# Properties predicted by machine learning for real and hypothetical materials

We ran ML-r2SCAN meta-GGA on glassy SiLaOxNy (Si:La = 57:43, O:N = 71:29) (remark: a learned potential made the glass) and found that its formation energy is -2.7 eV/atom.
We ran ML-r2SCAN meta-GGA on ZrNbGa intermetallic (Ima2) and found that its formation energy is -0.5 eV per atom.
When glassy In0.6Zn0.16Ga0.15Si0.09O1.465 is calculated with ML-r2SCAN+rVV10 (remark: a learned potential made the glass), the Young's modulus is 103 GPa.
We ran ML-r2SCAN+rVV10 with HSE06 band edges on Fd-3m Mo (110) with a Fm-3m BaSe (100) overlayer and found that its valence offset (film less substrate) is -1.3 eV.